{"formula": "a-Si23Mg18.8O45.5N12.8", "xc": "ML-r2SCAN meta-GGA", "remark": "a learned potential made the glass", "predicted E_gap (incl. tail states) [eV]": 3.4}